Estimates for ideal, clean interfaces

We ran surrogate r2SCAN+rVV10 on Ni$_3$Sn$_4$(001) on Ti$_2$O(01$\bar{1}$1) and found that its work of separation is 2.7 J/m².
We ran surrogate r2SCAN+rVV10 on Ni$_3$N(11$\bar{2}$1) on Ru(10$\bar{1}$1) and found that its work of separation is 5.2 J/m².
We ran surrogate r2SCAN+rVV10 on Pt$_5$Se$_4$(001) on Nb$_3$Au(110) and found that its work of separation is 3.5 J/m².
When NbPd$_3$(001) on InP(100) is calculated with surrogate r2SCAN+rVV10 (remark: this method failed a lab check: work of separation), the work of separation is 3.3 J/m².
When TiTe$_2$(0001) on Pd(110) is calculated with surrogate r2SCAN+rVV10, the work of separation is 1.8 J/m².
When P6/mmm ZrB2(10-11) on R-3m AgScO2(01-12) is calculated with surrogate r2SCAN+rVV10 (remark: this method failed a lab check: work of separation), the work of separation is 2 J/m².
When the Sr(111)/MoSi$_2$(110) (molybdenum disilicide structure) interface is calculated with surrogate r2SCAN+rVV10 (remark: this method has passed no lab check, and failed one on pairs that react), the work of separation is 1.6 J/m².
We ran surrogate r2SCAN+rVV10 on Immm Ti3B4(001) on Pbcm CaNb2O4(010) (remark: this method failed a lab check: work of separation) and found that its work of separation is 0.7 J/m².